Estimated by a model fitted to DFT

hexagonal Tc(0001)/TiSi2(010) [Cmcm] junction | ML-estimated r²SCAN+rVV10 | interface separation energy 4.55 J/m²
Ir(001)/NiSi(210) (MnP type) | ML-estimated r²SCAN+rVV10 (remark: this method has passed no lab check, and failed one on pairs that react) | work of interfacial separation per unit area 4.63 J/m²
CsCl-type PrCd(111)/hexagonal WN(10-10) junction | ML-estimated r²SCAN+rVV10 | interface separation energy 2.22 J/m²
cubic ScPt(111)/hexagonal Zr5Si3(0001) junction | ML-estimated r²SCAN+rVV10 | interface separation energy 3.87 J/m²